Estimated by a model fitted to DFT

compound; functional; remark; result
Ca(001) on PtSi(111) (MnP structure); estimated r²SCAN+rVV10; this method has passed no lab check, and failed one on pairs that react; reversible work per unit area to separate the interface into two free surfaces 2.3 J/m²
hexagonal Ti(10-11)/orthorhombic GeS(100); estimated r²SCAN+rVV10; this method failed a lab check: work of separation; work per unit area to separate the interface into two free surfaces 3.37 J/m²